Estimates, from a fitted model

ML-estimated modulus of rigidity [GPa]
La2SiNi9 59
Al0.8Ge0.2Pt 65
bismuth cerium vanadium oxide (Bi0.18Ce0.82VO4) 42.1
aluminum hydride (AlH2) 15.8
zirconium germanide (Zr3.11Ge0.89) 60
calcium strontium ruthenium oxide (CaSr2RuO5) 52
europium ytterbium iron oxide (Eu0.7Yb0.3FeO3) 79
TeC 17.5